Predictions of a model fitted to DFT for possibly hypothetical materials (not simulated directly)

compound & space group & case & functional & remark & ε(+/0) − E$_v$ [eV] \\
\hline
tetragonal ordered AgIn$_{0.5}$Al$_{0.5}$Se$_2$ & I-4, No. 82 & Mn$_\text{In}$ & ML-DFT-HSE06 & further charges may be stable & 0.01 \\